Crystal & Symmetry & System & Functional & Remark & Result \\
\hline
Sc7BiAs5 & Cmcm & - & ML-r²SCAN & - & predicted band gap 0.00 eV \\
glassy S54Si26Sb20 & - & - & ML-r2SCAN+D3 & a learned potential made the glass & formation energy -0.45 eV/atom \\
amorphous Si54Ta46 oxide & - & - & an ML model of a learned potential & - & density 4.33 g/cm³ \\
YRh5(111) slab & P2/m & - & ML-r²SCAN & - & work function 4.36 eV \\
Ba2LaSr2NbO8 & I4/mcm & - & ML-r²SCAN & - & shear modulus 53 GPa \\
CsRb2CrCoH7 & P-1 & - & ML-r²SCAN & - & hole mass 21.6 m_e \\
SnSbTe6Pd6 & P-4 & - & ML-HSE06 & - & predicted band gap 0.00 eV \\
CaP & P-6m2 & Ca vacancy, in the growth that favours it most & ML-r2SCAN with HSE06 band edges & further charges may be stable & formation energy with Fermi level in mid gap 2.06 eV \\
Li3Tb2Mg2NbO9 & Fddd & - & ML-r²SCAN & - & bulk modulus 118 GPa \\
Ba3Sr3AmBiRh2O12 & R-3c & at 300 K & ML-r²SCAN & - & isotopically pure lattice thermal conductivity 2.21 W/(m K) \\
cubic TiW(110) [bcc (110)] on cubic ScB12(100) & - & - & ML-r2SCAN+rVV10 & this method failed a lab check & work of separation 5.21 J/m² \\
K2CeYTe4 & P2/m & - & ML-r2SCAN+rVV10 & - & mean electron effective mass 6.6 m_e \\
Fe5SnAl2 & I4/mmm & - & ML-r²SCAN & - & plasma frequency 3.88 eV \\
Y2VNi9 & P4/mmm & - & ML-r²SCAN & - & shear modulus 72 GPa \\
junction between InP and Hg0.1875Zn0.8125Se0.875Te0.125 grown on InP(001) & - & - & ML-HSE06+SOC & this method failed a lab check & electron barrier from the first layer into the second -0.01 eV \\
YGaB2N4 & Pmc2_1 & N diffusion via vacancies, ion charge: -3, path: the easiest & ML-HSE06 on a learned potential's paths & - & migration barrier 1.45 eV \\
LiNbMoO6 & R3 & - & ML-r²SCAN & - & static dielectric constant 29.7 \\
BaHo3Zn5Ga5 & Cmmm & - & ML-r²SCAN & - & plasma frequency 3.52 eV \\
junction between GaAsP (P content 56.25%) and AlAsP (P content 12.5%) grown on In0.5625Al0.4375P(001) & - & - & ML-HSE06+SOC & this method failed a lab check & electron barrier from the first layer into the second -0.15 eV \\
PbAtF & P4/nmm & - & ML-r2SCAN+rVV10 & - & mean electron effective mass 0.29 m_e \\
GaN with an amorphous P0.6Si0.4O2.3 overlayer & - & - & ML-r2SCAN with hybrid band edges & a learned potential made the glass; this method failed a lab check & electron barrier 4.55 eV \\
a-SiO2/(Sn,P)O_x/a-HfO2 (Sn:P = 75:25 in the interlayer) & - & - & ML-r²SCAN & a learned potential made the glass; this method failed a lab check; the HfO2 is largely crystalline & threshold shift -0.159 V \\
InGaAs2 with an amorphous Zn0.9Al0.1O1.05 overlayer & - & - & ML-r2SCAN with hybrid band edges & a learned potential made the glass; this method failed a lab check & electron barrier 0.51 eV \\
TaFe9Al2 & P4/mmm & - & ML-r²SCAN & - & plasma frequency 3.07 eV \\